Task: estimate the ML-r2SCAN meta-GGA result for Mn1 Si1 Zn2 [P4/mmm, #123].
Answer: formation enthalpy -0.1 eV atom⁻¹

Q: What does ML-r2SCAN meta-GGA give for Bi1 Ca1 O6 Sr1 Y1 [P21/c, #14]?
A: The formation enthalpy is -2.7 eV atom⁻¹.

Task: estimate the ML-r2SCAN+rVV10 result for As1 Bi1 Ca1 Cd1 Sr1 [P21, #4].
Answer: formation enthalpy -1.0 eV atom⁻¹

Q: What does ML-r2SCAN meta-GGA give for Be10Si3O16 [P-4]?
A: The formation enthalpy is -2.9 eV atom⁻¹.

Task: estimate the ML-r2SCAN meta-GGA result for Ir2 Sc5 [C2/c, #15].
Answer: formation enthalpy -0.8 eV atom⁻¹

Q: What does ML-r2SCAN meta-GGA give for B6 Pd12 Sc1 [Cmc21, #36]?
A: The formation enthalpy is -0.3 eV atom⁻¹.

Task: estimate the ML-r2SCAN+U result for Ca1 Co1 O7 P2 [P-1, #2].
Answer: formation enthalpy -2.6 eV atom⁻¹

Q: What does ML-r2SCAN+rVV10 give for TaNb2P4 [Immm]?
A: The formation enthalpy is -0.9 eV atom⁻¹.